Estimates, from a fitted model

# room-temperature ML-estimated direct band gap for Bi2Cl9Rb3
value = '3.25 eV'
# room-temperature ML-estimated volume per atom for Ba3B1.79Bi0.21S6
value = '25.1 Å³'
# room-temperature ML-estimated a-axis lattice constant for BaMg3Se4 (space group P-62c)
value = '8.81 Å'
# room-temperature ML-estimated bandgap for MgCa(GeN2)2
value = '3.55 eV'
# room-temperature ML-estimated optical dielectric constant for Cd2Si (Fm-3m)
value = '20.0'
# room-temperature ML-estimated optical dielectric constant for Al2GaLaO7Sr
value = '3.31'
# room-temperature ML-estimated bandgap for BaCs2Mo2O8
value = '4.40 eV'
# room-temperature ML-estimated bandgap for Al2.8Ga1.2C3
value = '2.26 eV'
# room-temperature ML-estimated Debye temperature for CdCu4Nd
value = '260 kelvins'
# room-temperature ML-estimated room-temperature thermal conductivity for B3Ba4O10Tb
value = '1.4 W m⁻¹ K⁻¹'
# room-temperature ML-estimated optical dielectric constant for CoGa6S10SeSn
value = '6.3'
# room-temperature ML-estimated bandgap for CaGe2S6Zn [C2/c]
value = '3.14 eV'